At the ML-r2SCAN+rVV10 with HSE06 band edges level, Pa-3 MgTe2(110) on R-3m Sr3V2O8(01-12), fit 2 shows an E_v(film) - E_v(substrate) of 3.39 eV.
According to ML-r2SCAN+rVV10 with HSE06 band edges, a SrS(100)/PtF₄(010) junction, fit 2 has an E_v(film) - E_v(substrate) of 1.55 eV.
According to ML-r2SCAN+rVV10 with HSE06 band edges, a CaIr₂P₂(0001)/SrO(100) junction has an E_v(film) - E_v(substrate) of 2.94 eV.
At the ML-r2SCAN+rVV10 with HSE06 band edges level, a Zn₃Mo₂O₉(001)/SrZnO₂(001) junction shows an E_v(film) - E_v(substrate) of -0.56 eV.
According to ML-r2SCAN+rVV10 with HSE06 band edges, a RuGe(110)/SrO(100) junction has an E_v(film) - E_v(substrate) of 2.60 eV.
At the ML-r2SCAN+rVV10 with HSE06 band edges level, a Sr₂Si(100)/GaPO₄(101̄0) junction shows an E_v(film) - E_v(substrate) of 5.50 eV.
At the ML-r2SCAN+rVV10 with HSE06 band edges level, Pm-3m SrZrO3(110) on Cmc21 Si2N2O(110) shows an E_v(film) - E_v(substrate) of -0.45 eV.
At the ML-r2SCAN+rVV10 with HSE06 band edges level, a BaF₂(111)/hexagonal MoTe₂(0001) junction shows an E_v(film) - E_v(substrate) of -4.02 eV.
At the ML-r2SCAN+rVV10 with HSE06 band edges level, Pnma YCuS2(100) on Fm-3m Li2O(111) shows an E_v(film) - E_v(substrate) of 0.40 eV.
At the ML-r2SCAN+rVV10 with HSE06 band edges level, Fm-3m KBr(100) on Cm YAl3N4(010) [wurtzite (11-20)] shows an E_v(film) - E_v(substrate) of -2.12 eV.
According to ML-r2SCAN+rVV10 with HSE06 band edges, a PbS(111)/Ca₂SnO₄(010) junction has an E_v(film) - E_v(substrate) of 2.83 eV.
According to ML-r2SCAN+rVV10 with HSE06 band edges, Pnma LaGaO3(100) on Fd-3m ZnGa2O4(100) has an E_v(film) - E_v(substrate) of 0.30 eV.
At the ML-r2SCAN+rVV10 with HSE06 band edges level, a Sb₂TeSe₂(0001)/InF₃(011̄2) junction shows an E_v(film) - E_v(substrate) of 5.55 eV.
At the ML-r2SCAN+rVV10 with HSE06 band edges level, a RbYS₂(0001)/InP(111)B junction shows an E_v(film) - E_v(substrate) of -1.00 eV.
According to ML-r2SCAN+rVV10 with HSE06 band edges, R-3m RbNdS2(10-14) on P-3m1 Ho2O2Se(01-11) (remark: 4f levels left out) has an E_v(film) - E_v(substrate) of -0.63 eV.
At the ML-r2SCAN+rVV10 with HSE06 band edges level, a ZnSe(110)/MgWO₄(111̄) junction, fit 3 shows an E_v(film) - E_v(substrate) of 2.82 eV.
According to ML-r2SCAN+rVV10 with HSE06 band edges, a SrF₂(111)/RbTbSe₂(0001) junction, fit 3 (remark: 4f levels left out) has an E_v(film) - E_v(substrate) of -6.97 eV.
According to ML-r2SCAN+rVV10 with HSE06 band edges, Fddd InOF(101) on Pnnm FeAs2(010) has an E_v(film) - E_v(substrate) of -2.42 eV.
At the ML-r2SCAN+rVV10 with HSE06 band edges level, a GaSb(110)/TlTe₃(112) (I4/mcm) junction shows an E_v(film) - E_v(substrate) of 0.35 eV.
At the ML-r2SCAN+rVV10 with HSE06 band edges level, Fm-3m CaS(100) on Fd-3m ZnAl2O4(100), fit 2 shows an E_v(film) - E_v(substrate) of 1.96 eV.
At the ML-r2SCAN+rVV10 with HSE06 band edges level, a RbH(100)/SnS₂(0001) junction shows an E_v(film) - E_v(substrate) of 1.64 eV.
According to ML-r2SCAN+rVV10 with HSE06 band edges, a Bi₂Se₃(0001)/ZnGeN₂(010) junction has an E_v(film) - E_v(substrate) of 0.60 eV.
At the ML-r2SCAN+rVV10 with HSE06 band edges level, a SnF₄(001)/Rb₂O(110) junction, fit 4 shows an E_v(film) - E_v(substrate) of -4.83 eV.
At the ML-r2SCAN+rVV10 with HSE06 band edges level, a BaMg₂As₂(0001)/GaAs(111)B junction, fit 2 shows an E_v(film) - E_v(substrate) of -0.53 eV.